ML-r²SCAN+rVV10 gives a-C57Fe21Sr22 (2.812 g/cm3) (remark: a learned potential made the glass) a formation energy per atom of 0.11 eV/atom.